Estimated by a model fitted to DFT

Pm-3m Ti3AlN (111) on a Pnma SrZnO2 (001) substrate; surrogate r²SCAN+rVV10 (remark: this method failed a lab check: work of separation); work of interfacial separation: 3.29 J m⁻²